According to ML-r2SCAN, Mg2As2O7 (space group P21) (remark: without LO-TO splitting) has a highest phonon wavenumber at q = 0 (without LO–TO splitting) of 952 1/cm.